Estimated by a model fitted to DFT

zircon-type hafnium silicate (space group I4_1/amd, no. 141), diffusion of O-site As via O vacancies, charge state +1 by ML-estimated HSE06 hybrid DFT -> migration barrier 2.71 eV